Estimated by a model fitted to DFT

[ML-estimated HSE06 hybrid DFT] alpha-quartz GeO2 [P3121], Cd on Ge's site next to Mn on Ge's site (remark: shallow levels aren't counted): acceptor ionization energy (0/-) = 1.99 eV
[surrogate HSE06 hybrid DFT] beta-Si3N4 [P63/m], Li on Si's site next to interstitial Fe: binding energy for (Li_Si-Fe_i)^+ formed from Li_Si^0 + Fe_i^+ (positive means attraction) = 3.27 eV
[ML-HSE06 hybrid DFT] Y3Al5O12 [Ia-3d], S interstitial migration, garnet, net charge 0: migration barrier = 0.92 eV
[ML-HSE06 hybrid DFT] α-GaN, complex formed by a Si-on-Ga substitution and a W-on-Ga substitution: binding energy for neutral pair from neutral constituents (positive means attraction) = 0.13 eV
[ML-estimated r2SCAN meta-GGA] Y2O3 [Ia-3], vanadium interstitial migration, bixbyite, triply positive: migration barrier = 1.8 eV
[ML-HSE06 hybrid DFT] 4H-SiC [P6_3mc], complex formed by an Al-on-Si substitution and a Pt-on-Si substitution: binding energy for (Al_Si-Pt_Si)^- formed from Al_Si^- + Pt_Si^0 (positive means attraction) = 0.09 eV
[surrogate HSE06 hybrid DFT] InP [F-43m], W interstitial migration, zinc-blende, net charge +6: migration barrier = 2.7 eV
[estimated HSE06 hybrid DFT] MgO [Fm-3m], vacancy of Mg next to interstitial vanadium (V, which isn't a vacancy) (remark: shallow levels aren't counted): acceptor ionization energy (0/-) = 5.03 eV
[estimated HSE06 hybrid DFT] α-Ge, complex formed by substitutional Sn and substitutional W: binding energy for (Sn_Ge-W_Ge)^2+ formed from Sn_Ge^0 + W_Ge^2+ (positive means attraction) = 0.13 eV
[estimated HSE06 hybrid DFT] α-Al2O3 [R-3c], complex formed by a Be-on-Al substitution and a Ca-on-Al substitution (remark: shallow levels aren't counted): double donor level (2+/+) above Ev = 0.28 eV
[ML-HSE06 hybrid DFT] monoclinic ZrO2 [P21/c], Ba on Zr's site next to Hf on Zr's site (remark: shallow levels aren't counted): transition level (0/2-) above Ev = 1.59 eV
[ML-HSE06 hybrid DFT] cubic In2O3, complex formed by a B-on-In substitution and a Ge-on-In substitution: binding energy for (B_In-Ge_In)^2+ formed from B_In^+ + Ge_In^+ (positive means attraction) = 0.11 eV
[surrogate HSE06 hybrid DFT] alpha-SnO [P4/nmm], complex formed by an Ag-on-Sn substitution and an Y-on-Sn substitution: binding energy for Fermi level at the valence band maximum (positive means attraction) = 0.12 eV
[estimated r2SCAN meta-GGA] AlAs [F-43m], I interstitial migration, zinc-blende, singly positive: migration barrier = 1.31 eV
[ML-HSE06 hybrid DFT] BN [F-43m], Al on B's site next to Fe on B's site: binding energy for neutral pair from neutral constituents (positive means attraction) = -0.04 eV
[ML-predicted HSE06 hybrid DFT] beta-Ga2O3 [C2/m], complex formed by a Ba-on-Ga substitution and a Mg-on-Ga substitution: binding energy for neutral pair from neutral constituents (positive means attraction) = 0.96 eV
[ML-estimated HSE06 hybrid DFT] 3C-GaP, complex formed by an Al-on-Ga substitution and a La-on-Ga substitution: binding energy for (Al_Ga-La_Ga)^0 formed from Al_Ga^0 + La_Ga^0 (positive means attraction) = 0.06 eV
[ML-HSE06 hybrid DFT] wurtzite ZnO [P63mc], Ni on Zn's site next to Sn on Zn's site: binding energy for (Ni_Zn-Sn_Zn)^0 formed from Ni_Zn^0 + Sn_Zn^+ + e⁻ (positive means attraction) = 0.22 eV
[estimated HSE06 hybrid DFT] monoclinic HfO2 [P21/c], Cd on Hf's site next to Zr on Hf's site (remark: shallow levels aren't counted): acceptor ionization energy (0/-) = 1.1 eV
[ML-HSE06 hybrid DFT] CuAu-I ordered InGaAs2, complex formed by a Ca-on-Ga substitution and a Mg-on-In substitution, modeled as an ordered alloy: binding energy for (Ca_Ga-Mg_In)^0 formed from Ca_Ga^- + Mg_In^- + 2 h⁺ (positive means attraction) = 0.01 eV
[ML-estimated HSE06 hybrid DFT] diamond cubic Si [Fd-3m], P on Si's site next to interstitial K: binding energy for (P_Si-K_i)^2+ formed from P_Si^+ + K_i^+ (positive means attraction) = -0.44 eV
[ML-predicted HSE06 hybrid DFT] zinc blende BAs, complex formed by a Be-on-B substitution and a F-on-As substitution: binding energy for Fermi level at the conduction band minimum (positive means attraction) = 0.84 eV
[ML-HSE06 hybrid DFT] sinoite (Si2N2O), complex formed by a Sn-on-Si substitution and a vacant Si site: binding energy for neutral pair from neutral constituents (positive means attraction) = 1.25 eV
[ML-predicted HSE06 hybrid DFT] rutile (TiO2), complex formed by a K-on-Ti substitution and a K-on-Ti substitution: binding energy for (K_Ti-K_Ti)^6- formed from K_Ti^3- + K_Ti^3- (positive means attraction) = -0.28 eV
[estimated HSE06 hybrid DFT] InGaZnO4 [P2/m], complex formed by an Y-on-In substitution and a Co interstitial defect, modeled as an ordered alloy: binding energy for neutral pair from neutral constituents (positive means attraction) = 0.12 eV
[ML-estimated HSE06 hybrid DFT] A-La2O3, complex formed by a Ti-on-La substitution and a vacant O site: binding energy for (Ti_La-Va_O)^2+ formed from Ti_La^+ + Va_O^+ (positive means attraction) = 0.4 eV
[surrogate HSE06 hybrid DFT] zinc blende SiGe, complex formed by a P-on-Ge substitution and a N interstitial defect, modeled as an ordered alloy: binding energy for neutral pair from neutral constituents (positive means attraction) = 1.45 eV
[ML-predicted HSE06 hybrid DFT] WS2 [P63/mmc], Si migration by the interstitial mechanism, bulk 2H, charge 0: migration barrier = 0.91 eV
[ML-estimated HSE06 hybrid DFT] HfZrO4 [Pc], complex formed by a Be-on-Zr substitution and a W-on-Hf substitution, modeled as an ordered alloy (remark: shallow levels aren't counted): double acceptor level (-/2-) above Ev = 3.93 eV
[estimated HSE06 hybrid DFT] alpha-quartz SiO2 [P3221], Lu on Si's site next to Nb on Si's site: binding energy for (Lu_Si-Nb_Si)^2- formed from Lu_Si^- + Nb_Si^- (positive means attraction) = -0.36 eV
[ML-estimated HSE06 hybrid DFT] 2H-WSe2, complex formed by a Li interstitial defect and a Li interstitial defect: binding energy for neutral pair from neutral constituents (positive means attraction) = -0.34 eV
[ML-predicted HSE06 hybrid DFT] CaF2 [Fm-3m], Mo interstitial migration, fluorite-type, doubly positive: migration barrier = 2.14 eV